Machine-learning estimates, not calculations

When a vacant Al site next to a C atom at an interstitial site in θ-Al2O3 is calculated with ML-estimated HSE06, the energy gain upon v_Al(-3) + C_i(+1) → v_Al–C_i(-2) is 3.33 eV.